Machine-learning estimates, not calculations

* baddeleyite-type HfO2, Fe-Y pair (Fe_Hf–Y_Hf): ML-estimated HSE06 binding energy (positive if they attract) (Fe_Hf(0) + Y_Hf(-1) → Fe_Hf–Y_Hf(-1)) 0.27 eV
* 4H-SiC, B-In pair (B_Si–In_Si): ML-predicted HSE06 binding energy (positive if they attract) (B_Si(-1) + In_Si(-1) → B_Si–In_Si(-2)) -0.32 eV
* α-quartz SiO2 in P3221, Sn on Si's site next to Te on O's site: surrogate HSE06 binding energy (positive if they attract) (Sn_Si(-1) + Te_O(0) → Sn_Si–Te_O(-1)) 0.93 eV
* α-Al2O3 in R-3c, #167, La-Ni pair (La_Al–Ni_i): estimated HSE06 binding energy (positive if they attract) (Fermi level at the conduction band's bottom) 0.71 eV
* Si-I, Al-Sc pair (Al_Si–Sc_Si): estimated HSE06 binding energy (positive if they attract) (between neutral defects) 1.22 eV
* wurtzite GaN in P6_3mc, #186, C-C pair (C_Ga–C_i): ML-HSE06 binding energy (positive if they attract) (between neutral defects) 3.64 eV